At the ML model of a dielectric-dependent hybrid + spin-orbit coupling level, the LaScO3/BiAlxSc1−xO3 (x = 0.25) heterojunction, coherently strained to (001)-oriented LaScO3 (remark: this method failed a lab check) shows a valence-band offset (first layer minus the second layer) of -0.9 eV.

According to ML-r2SCAN meta-GGA, amorphous Te52Nb30Ge16Bi2 oxide (remark: a learned potential made the glass) has a zero-frequency dielectric constant of 21.

According to ML-HSE06 hybrid DFT, Fr2Nb3AsAt2O16 (Imm2) has a predicted bandgap energy of 3.3 eV.

At the ML-r2SCAN meta-GGA level, Ce2Pd2In (No. 127) shows an intraband plasma frequency of 2.5 eV.

At the ML-HSE06 hybrid DFT level, YScS3 (No. 63) shows a predicted bandgap energy of 1.3 eV.

At the ML-r2SCAN meta-GGA level, RbCu3Se2 (I-4m2) shows an electronic contribution to the dielectric constant from r2SCAN of 7.5.

According to ML-r²SCAN+rVV10, amorphous P45Mg30Ta25 oxide (remark: a learned potential made the glass) has a formation energy per atom of -2.8 eV per atom.

At the ML-r²SCAN+rVV10 level, the Mg (0001)/single-layer MoS2 junction shows a Wad (unrelaxed) of 0.6 J m-2.